According to ML-r²SCAN, Zr3V7Co7Te7Ru7Pt (I-4) has a modulus of elasticity in tension of 170 GPa.

According to ML-r²SCAN, Ta4RhB10 (P6/mmm) has a modulus of elasticity in tension of 485 GPa.